Estimates for ideal, clean interfaces

FeCo(110) (Pm-3m)/Pd3Sn(111) (Pm-3m) interface by ML-predicted r2SCAN+rVV10 → ideal work of separation (W_sep) 3.4 J/m^2
LaRu2(100) (Fd-3m)/Sr4As2O(001) (I4/mmm) interface by ML-predicted r2SCAN+rVV10 (remark: this method failed a lab check: work of separation) → ideal work of separation (W_sep) 1.4 J/m^2
dititanium oxide (10-10) (P-3m1)/Ag3Sn(001) (Pmmn) interface by ML-predicted r2SCAN+rVV10 → ideal work of separation (W_sep) 3.4 J/m^2
LaMg2(111) (Fd-3m)/iron platinum (101) (P4/mmm) interface by ML-predicted r2SCAN+rVV10 → ideal work of separation (W_sep) 3.1 J/m^2